Estimates, from a fitted model

Columns: ML-estimated Debye temperature θ_D [kelvins]; ML-estimated formation enthalpy [eV/atom]; ML-estimated thermal conductivity [W/(m K)]; ML-estimated incompressibility [GPa]; ML-estimated atomic volume [Å³/atom]
ErMg$_{3}$: 311, -0.10, 43.7, 45.2, 24.1
ScHfTiVZr: 244, -0.10, 7.9, 88, 20.2
MgDy2: 198, -0.08, 9.3, 42.3, 28.7
CsDy$_{2}$Cl$_{7}$: 175, -2.58, 0.71, 21.3, 29.6
NbOs$_{2}$B$_{2}$: 418, -0.45, 22.1, 345, 11.37
Sm$_{0.3}$Yb$_{0.7}$NiCu$_{4}$: 301, -0.19, 45.0, 118, 14.15
NiSbTe: 256, -0.28, 24.5, 86, 20.9
CuLaCd: 192, -0.28, 11.9, 55, 23.6